Machine-learning estimates, not calculations

At the surrogate hybrid DFT (HSE06) level, the magnesium-lanthanum pair (MgZr–LaZr) in ordered Hf0.5Zr0.5O2 in No. 7 (an ordered alloy) shows a binding energy (positive if they attract) (La_Zr(-1) + Mg_Zr(0) → La_Zr–Mg_Zr(-1)) of 1.02 eV.
At the surrogate hybrid DFT (HSE06) level, the carbon-vacancy pair (C_i–Vac_N) in wurtzite aluminium nitride shows a binding energy (positive if they attract) (v_N(+1) + C_i(-2) → v_N–C_i(-1)) of 3.7 eV.
According to ML-estimated hybrid DFT (HSE06), Nb on Si's site next to Te on Si's site in diamond cubic Si in Fd-3m has a binding energy (positive if they attract) (between neutral defects) of 1.02 eV.
At the surrogate hybrid DFT (HSE06) level, the vacancy-germanium pair (VZn–GeZn) in B4 zinc monoxide shows a binding energy (positive if they attract) (Ge_Zn(+2) + v_Zn(0) → Ge_Zn–v_Zn(+2)) of 0.81 eV.
At the surrogate hybrid DFT (HSE06) level, the tungsten-nitrogen pair (WSi–NSi) in 4H-carborundum in No. 186 shows a binding energy (positive if they attract) (N_Si(-1) + W_Si(0) → N_Si–W_Si(-1)) of 0.94 eV.
At the ML-hybrid DFT (HSE06) level, the nickel-manganese pair (Ni_i–Mn_Sn) in rutile tin(IV) oxide in No. 136 shows a binding energy (positive if they attract) (Mn_Sn(0) + Ni_i(+2) → Mn_Sn–Ni_i(+2)) of 0.52 eV.
According to ML-hybrid DFT (HSE06), the sulfur-arsenic pair (SO–AsHf) in monoclinic hafnium(IV) oxide has a binding energy (positive if they attract) (As_Hf(+1) + S_O(+4) → As_Hf–S_O(+5)) of 0.8 eV.
At the ML-predicted hybrid DFT (HSE06) level, the fluorine-sulfur pair (F_i–S_Si) in zinc-blende Si0.5Ge0.5 (an ordered alloy) shows a binding energy (positive if they attract) (S_Si(0) + F_i(-1) → S_Si–F_i(-1)) of 0.5 eV.
According to ML-estimated hybrid DFT (HSE06), the lithium-aluminum pair (LiZr–AlZr) in monoclinic zirconium(IV) oxide in No. 14 has a binding energy (positive if they attract) (Al_Zr(-1) + Li_Zr(-3) → Al_Zr–Li_Zr(-4)) of -0.09 eV.
At the estimated hybrid DFT (HSE06) level, the iron-oxygen pair (Fe_i–O_N) in wurtzite gallium mononitride shows a binding energy (positive if they attract) (O_N(+1) + Fe_i(+2) → O_N–Fe_i(+3)) of -1.31 eV.
According to ML-predicted hybrid DFT (HSE06), the germanium–vacancy pair (VC–GeC) in cubic diamond (carbon) has a binding energy (positive if they attract) (Fermi level at the conduction band's bottom) of 8.46 eV.
According to ML-hybrid DFT (HSE06), the iodine-carbon pair (ITe–CTe) in zinc-blende cadmium(II) telluride has a binding energy (positive if they attract) (Fermi level at the conduction band's bottom) of 0.65 eV.
At the ML-estimated hybrid DFT (HSE06) level, the strontium-sulfur pair (SrGe–SO) in rutile germanium(IV) oxide shows a binding energy (positive if they attract) (S_O(0) + Sr_Ge(-1) → S_O–Sr_Ge(-1)) of 0.91 eV.
At the surrogate hybrid DFT (HSE06) level, the lutetium-lithium pair (LuIn–LiIn) in zinc-blende indium monophosphide in No. 216 shows a binding energy (positive if they attract) (Li_In(0) + Lu_In(0) → Li_In–Lu_In(0)) of 0.16 eV.
At the ML-predicted hybrid DFT (HSE06) level, the gallium-bromine pair (GaIn–BrO) in c-diindium trioxide shows a binding energy (positive if they attract) (Fermi level at mid-gap) of 0.47 eV.
According to surrogate hybrid DFT (HSE06), the titanium-iron pair (TiAl–FeAl) in α-aluminum(III) oxide has a binding energy (positive if they attract) (Fermi level at mid-gap) of 0.61 eV.
According to ML-estimated hybrid DFT (HSE06), B on W's site next to C on Se's site in 2H-WSe2 in P63/mmc has a binding energy (positive if they attract) (Fermi level at mid-gap) of -0.18 eV.
At the ML-estimated hybrid DFT (HSE06) level, the hydrogen-strontium pair (H_i–Sr_Cu) in cuprite red copper oxide shows a binding energy (positive if they attract) (Sr_Cu(+1) + H_i(-1) → Sr_Cu–H_i(0)) of 1.12 eV.
At the ML-hybrid DFT (HSE06) level, B on Ga's site next to Cl on Sb's site in zinc-blende GaSb in F-43m shows a binding energy (positive if they attract) (B_Ga(0) + Cl_Sb(+2) → B_Ga–Cl_Sb(+2)) of -0.01 eV.
According to estimated hybrid DFT (HSE06), the nitrogen-titanium pair (N_i–Ti_Zn) in zinc-blende ZnSe in No. 216 has a binding energy (positive if they attract) (Ti_Zn(+1) + N_i(0) → Ti_Zn–N_i(+1)) of 1.36 eV.
According to estimated hybrid DFT (HSE06), the cobalt-indium pair (Co_i–In_Si) in zircon-type hafnium(IV) silicate has a binding energy (positive if they attract) (In_Si(-1) + Co_i(+1) → In_Si–Co_i(0)) of 0.76 eV.
According to surrogate hybrid DFT (HSE06), the potassium-tantalum pair (K_i–Ta_Mo) in 2H-moly disulfide in No. 194 has a binding energy (positive if they attract) (Fermi level at mid-gap) of 0.39 eV.
According to ML-hybrid DFT (HSE06), the silicon-manganese pair (SiW–MnW) in tungstenite (tungsten(IV) sulfide) in No. 194 has a binding energy (positive if they attract) (Mn_W(+1) + Si_W(-1) → Mn_W–Si_W(0)) of 0.49 eV.
At the ML-hybrid DFT (HSE06) level, the silicon-antimony pair (SiN–SbSi) in β-trisilicon tetranitride shows a binding energy (positive if they attract) (Sb_Si(+1) + Si_N(-1) → Sb_Si–Si_N(0)) of 2.77 eV.
According to surrogate hybrid DFT (HSE06), a vacancy of Si next to interstitial Cu in alpha-quartz SiO2 in P3221 has a binding energy (positive if they attract) (Fermi level at mid-gap) of 4.48 eV.
According to estimated hybrid DFT (HSE06), the chlorine-gallium pair (Cl_i–Ga_Mg) in rock-salt magnesium monoxide has a binding energy (positive if they attract) (Fermi level at the conduction band's bottom) of 0.36 eV.
According to ML-predicted hybrid DFT (HSE06), the antimony-nitrogen pair (SbGa–NAs) in zinc-blende gallium monoarsenide in No. 216 has a binding energy (positive if they attract) (N_As(0) + Sb_Ga(+2) → N_As–Sb_Ga(+2)) of -0.15 eV.
According to estimated hybrid DFT (HSE06), the chromium-titanium pair (Cr_i–Ti_Ga) in indium gallium zinc oxide in No. 10 (an ordered alloy) has a binding energy (positive if they attract) (between neutral defects) of 0.19 eV.